- tetragonal YbGa4Ge2 [I4cm]: ML-DFT-r2SCAN theoretical density 7.17 g/cm³
- tetragonal La2AuZn3Ge4 [P-4m2]: ML-DFT-r2SCAN theoretical density 7.94 g/cm³
- YGeAl2 [R-3m]: ML-DFT-r2SCAN theoretical density 4.48 g/cm³
- monoclinic Hf9Mg4Ir2O9 [Cm]: ML-r2SCAN+U theoretical density 11.5 g/cm³
- rhombohedral MgFe3Ge2O8 [R-3m]: ML-r2SCAN+U theoretical density 5.25 g/cm³
- tetragonal PuYS2 [P4/mmm]: ML-DFT-r2SCAN theoretical density 7.35 g/cm³
- monoclinic LaTiS2N [P2_1]: ML-DFT-r2SCAN theoretical density 4.74 g/cm³
- monoclinic Nb6InFe3Bi2 [P2/m]: ML-DFT-PBEsol theoretical density 9.8 g/cm³
- trigonal CsNa6Li2Sc3Tl2F20 [P-3m1]: ML-DFT-r2SCAN theoretical density 4.12 g/cm³
- monoclinic CaSc7V7O28(TeO4) [Cm]: ML-DFT-HSE06 theoretical density 3.64 g/cm³
- triclinic RbTa2(P3O10)(PO4)2 [P-1]: ML-DFT-r2SCAN theoretical density 3.75 g/cm³
- orthorhombic Ba12Ga13Ir3Rh6Au2 [Pmm2]: ML-DFT-r2SCAN theoretical density 7.24 g/cm³